ML estimates for real and hypothetical materials (not calculations).

| Compound | Functional | Remark | Band offset CBM(MgSe$_{0.5}$Te$_{0.5}$) − CBM(In$_{0.6875}$Al$_{0.3125}$As$_{0.75}$Sb$_{0.25}$) [eV] |
|---|---|---|---|
| In$_{0.6875}$Al$_{0.3125}$As$_{0.75}$Sb$_{0.25}$/MgSe$_{0.5}$Te$_{0.5}$, strained to Al$_{0.0625}$Ga$_{0.9375}$Sb (001) | ML-HSE06 with spin–orbit coupling | this method failed a lab check | 1.06 |